Estimates for ideal, clean interfaces

compound; method; remark; interfacial work of separation [J/m^2]
TaB2 (10-11) on V2GaC (10-10); ML-estimated r²SCAN+rVV10; -; 1.78
Mo5Si3 (100) on Ni3Si (100); ML-estimated r²SCAN+rVV10; -; 5.23
LaNi2 (111) on WN (0001); ML-estimated r²SCAN+rVV10; -; 4.18
CoAl (110) on RuB2 (001); ML-estimated r²SCAN+rVV10; -; 3.38
P4132 Nb3Al2C(110) on Pbcn V2C(110); ML-estimated r²SCAN+rVV10; -; 4.92
ScPt3 (100) on B6O (0001); ML-estimated r²SCAN+rVV10; this method failed a lab check: work of separation; 3.9
Cu15Si4 (100) on InSb (100); ML-estimated r²SCAN+rVV10; this method failed a lab check: work of separation; 1.51
Fm-3m TiC(100) on Fddd RuGa2(111); ML-estimated r²SCAN+rVV10; this method failed a lab check: work of separation; 2.03
Nb4O5 (100) on CsBr (110); ML-estimated r²SCAN+rVV10; this method failed a lab check: work of separation; 0.76
NbIr (101) on MgCN2 (11-20); ML-estimated r²SCAN+rVV10; this method failed a lab check: work of separation; 1.28
Ti(0001) on V-ended VB2(0001) (aluminium diboride structure); ML-estimated r²SCAN+rVV10; this method has passed no lab check, and failed one on pairs that react; 5.02
Ta5Si3 (110) on AlB2-type YSi2 (11-20); ML-estimated r²SCAN+rVV10; -; 3.4